Surrogate-model predictions

- P42/mnm MnF2(100) on I41/a CaMoO4(101): ML-r2SCAN+rVV10 work of separation 0.78 J m-2